Surrogate-model predictions

Q: What does ML-estimated HSE06 hybrid DFT give for a complex of a substitutional Sr impurity at the Ga site and a substitutional Al impurity at the Ga site (Sr_Ga–Al_Ga) in wurtzite gallium nitride [P63mc, hexagonal] (remark: shallow levels aren't counted)?
A: The E(1+/0) - E_VBM is 0.25 eV.

Q: What does ML-estimated HSE06 hybrid DFT give for a complex of Fe at an interstitial site and a Hf antisite on the O site (Fe_i–Hf_O) in monoclinic hafnium oxide (remark: shallow levels aren't counted)?
A: The E(2-/3-) - E_VBM is 5.65 eV.